# Output of a DFT surrogate for known or invented materials (not simulated directly)

Q: What does ML-r²SCAN give for BaSrHgSn (F-43m)?
A: The ε(0) is 46.6.